According to ML-r²SCAN, the (010) surface of MgSiF6 [C2/c] (from the bulk band edges) has an ionisation energy of 10.70 eV.
According to ML-r2SCAN+rVV10 with HSE06 band edges, orthorhombic SiS$_{2}$(010) with a cubic Cu(110) overlayer (remark: this method failed a lab check) has a barrier height Φ$_{Bn}$ of 1.06 eV.
According to ML-r2SCAN+rVV10, Cu as a dilute alloying solute in Tl [C2/m] has an enthalpy of solution from the pure element of 1.04 eV.
At the ML-r²SCAN level, TmCuSe$_{2}$ [P3m1] (remark: without LO-TO splitting) shows an ω$_{max}$(Γ) of 210 cm^-1.